Estimated by a model fitted to DFT

Crystal, Method, Remark, Result
R-3 ZnPdF6(0001) on Fddd RuGa2(001), ML-r2SCAN+rVV10, -, separation work 3.05 J m⁻²
F-43m TiPtGe(100) grown on P4/nmm BaHCl(101), ML-r2SCAN+rVV10, -, separation work 1.35 J m⁻²
Ga(010) on HfO2(−111) (baddeleyite structure), ML-r2SCAN+rVV10, this method failed a lab check: a work of adhesion's change between two substrates, ideal work of separation (W_sep) 0.98 J m⁻²
I4/mcm Hf2Ge(211) grown on R-3m PtCoO2(01-12), ML-r2SCAN+rVV10, -, separation work 3.48 J m⁻²
C2/c PrNbO4(22-1) grown on Cmcm La3TaO7(110), ML-r2SCAN+rVV10, -, separation work 1.68 J m⁻²
P21/m TiS3(10-1) grown on Fm-3m CaF2(111), ML-r2SCAN+rVV10, -, separation work 0.33 J m⁻²
P21/m TaSe3(001) grown on Pmmn CuTe(001), ML-r2SCAN+rVV10, -, separation work 0.29 J m⁻²
I4/mcm Ir3Si(001) grown on R-3 MgTiO3(01-12), ML-r2SCAN+rVV10, this method failed a lab check: work of separation, separation work 1.98 J m⁻²
P63/mmc Os(10-11) grown on Pm-3m FeNi3(100), ML-r2SCAN+rVV10, -, separation work 6 J m⁻²
Pm-3m ScAl3(111) grown on P-62m TaN(10-10), ML-r2SCAN+rVV10, -, separation work 4.01 J m⁻²
P4mm BaTiO3(100) grown on Pnma Sb2Se3(101), ML-r2SCAN+rVV10, -, separation work 0.5 J m⁻²
I4/mcm Mo5Si3(101) grown on P63/mmc Nb4AlC3(0001), ML-r2SCAN+rVV10, -, separation work 4.51 J m⁻²